1. La2Fe3In5 (Cmcm, #63): ML-r²SCAN E_coh 3.59 eV per atom
2. ZrSn2O6 (Pnnm, #58): ML-r2SCAN+rVV10 E_coh 5.88 eV per atom
3. GaAsSe (R-3m, #166): ML-r²SCAN E_coh 3.17 eV per atom
4. AgNi3 (Pmmn, #59): ML-r²SCAN E_coh 4.00 eV per atom
5. BeTaO2N (Cm): ML-r²SCAN E_coh 6.80 eV per atom
6. HfZrCl8 (P2, #3): ML-r2SCAN+rVV10 E_coh 4.46 eV per atom
7. Ba23O22(O2)2 (P4/mmm, #123): ML-r²SCAN E_coh 5.14 eV per atom
8. Ta10Hf (I4/mmm): ML-r²SCAN E_coh 7.74 eV per atom